Surrogate-model predictions

At the ML-estimated r2SCAN+rVV10 level, a film of MoB(001) on HoHg(100) shows an interfacial work of separation of 3.4 J m-2. According to ML-estimated r2SCAN+rVV10, a film of Ta₅B₆(010) on CoAl(100) has an interfacial work of separation of 6.5 J m-2. According to ML-estimated r2SCAN+rVV10, a film of MoP(0001) on LaBO₃(011) (remark: this method failed a lab check: work of separation) has an interfacial work of separation of 1.5 J m-2. According to ML-estimated r2SCAN+rVV10, Fd-3m MgCu2(110) on Pnma LaInO3(001) (remark: this method failed a lab check: work of separation) has an interfacial work of separation of 1.7 J m-2. According to ML-estimated r2SCAN+rVV10, a film of Ba₂PbO₄(110) on CrSi₂(101̄0) has an interfacial work of separation of 3 J m-2. At the ML-estimated r2SCAN+rVV10 level, a film of Cr(110) on CaZn₂P₂(101̄1) (remark: this method failed a lab check: work of separation) shows an interfacial work of separation of 2.2 J m-2. According to ML-estimated r2SCAN+rVV10, a film of In(001) on LuRh₂(100) has an interfacial work of separation of 3 J m-2. According to ML-estimated r2SCAN+rVV10, a Pb(001) coating on SnO(001) (remark: this method failed a lab check: a work of adhesion's change between two substrates) has an interfacial work of separation of 0.3 J m-2. According to ML-estimated r2SCAN+rVV10, Cmc21 Bi2SiO5(100) on P4mm BaTiO3(210) has an interfacial work of separation of 1.8 J m-2. At the ML-estimated r2SCAN+rVV10 level, a film of La₂O₂S(0001) on LaNbO₄(110) shows an interfacial work of separation of 0.9 J m-2. At the ML-estimated r2SCAN+rVV10 level, a film of NbSi₂(101̄1) on Pb(100) shows an interfacial work of separation of 1.5 J m-2. According to ML-estimated r2SCAN+rVV10, a film of YZn(100) on HfSe₃(101) (remark: this method failed a lab check: work of separation) has an interfacial work of separation of 3.5 J m-2. According to ML-estimated r2SCAN+rVV10, a film of FePt(101) on Pt₂Te₃(0001) has an interfacial work of separation of 1.4 J m-2. According to ML-estimated r2SCAN+rVV10, a film of TbMg(110) on SiS₂(010) (remark: this method failed a lab check: work of separation) has an interfacial work of separation of 1.4 J m-2. According to ML-estimated r2SCAN+rVV10, a film of TaON(100) on Ca₂Al₂O₅(010) has an interfacial work of separation of 1.9 J m-2. At the ML-estimated r2SCAN+rVV10 level, P63/mmc Ho(0001) on I4/mcm Mo5Si3(110) shows an interfacial work of separation of 3.7 J m-2.